Output of a DFT surrogate for possibly hypothetical materials (not calculations):

When V3Fe3O4F8 [I4/mcm] is calculated with ML-r2SCAN+U, the predicted E_gap with SO coupling is 0.4 eV.
When CrHf15O32 [P1, No. 1] (absolute temperature 300 K) is calculated with ML-r²SCAN, the lattice thermal diffusivity (D_lat) is 2.1 mm²/s.
We ran ML-r²SCAN on Ag10BTe8Ru10W [P4/mmm] and found that its R(550 nm) is 51 %.
We ran ML-r²SCAN on LiSb(BO3)2 [P21/c, No. 14] and found that its Debye temperature ΘD based on the mean phonon frequency ⟨ω⟩ is 1069 K.
We ran ML-r²SCAN on Ge5Sn2B8 [Cc, No. 9] and found that its magnetization M is 0.00 Bohr magnetons per atom.
We ran ML-r2SCAN shifted to the HSE06 gap on Mg3Sn2Si4O14 [C2/c, No. 15] and found that its zero-frequency electronic refractive index is 1.8.
When Cs2Sr12V5F36 [R3c, No. 161] (absolute temperature 300 K) is calculated with ML-r2SCAN+U, the lattice thermal conductivity along [001] is 1.2 W/mK.
When Sc3NiPd2 [P4/mmm, No. 123] is calculated with ML-r²SCAN, the C12 is 92 GPa.
We ran ML-r2SCAN+rVV10 on MnIn3Te2AsSe2 [P212121] and found that its predicted E_gap with SO coupling is 1.0 eV.
When Sr2Mg7 [R-3m, No. 166] is calculated with ML-r²SCAN, the R(550 nm) is 73 %.
When PtTi2Mo [P4/mmm, No. 123] is calculated with ML-r²SCAN, the C33 is 316 GPa.
We ran ML-r²SCAN on La2Cu4AlSi3 [P-4m2] and found that its R(650 nm) is 47 %.
When Y3RhSn4 [Pmc21] is calculated with ML-r2SCAN+rVV10, the cohesion energy is 4.9 eV per atom.
We ran ML-r²SCAN on MnV2Ni [I4/mmm, No. 139] and found that its Im(ε) at 633 nm is 27.
We ran ML-r2SCAN+U on AgMgFeF6 [C2/c, No. 15] and found that its phonon zero-point energy EZP is 50 meV/atom.
We ran ML-r²SCAN on V6BAs [Pm-3, No. 200] and found that its Curie-Weiss temperature θCW is 19 K.